# Machine-learning estimates for real and hypothetical materials (not calculations)

According to ML-r2SCAN+rVV10, chalcopyrite MgSnSb₂ has a mean lattice thermal conductivity with one isotope of each element at 300 K by the Boltzmann equation in r2SCAN of 7.9 W/(m K).
At the ML-r2SCAN+rVV10 level, Cu₃Au(111)/YB₆(111) (remark: this method failed a lab check) shows a work of separation of 1.94 J/m².
At the ML-r2SCAN meta-GGA level, KYP₂O₇ (P2₁/c) (at 300 K) shows an isotopically pure lattice thermal conductivity of 0.77 W/(m K).
According to ML-HSE06 with spin–orbit coupling, AlP₁₋ₓSbₓ (x = 0.1875)/ZnSe₁₋ₓTeₓ (x = 0.1875), strained to Ge (110) (remark: this method failed a lab check) has an electron barrier from the first layer into the second of 0.14 eV.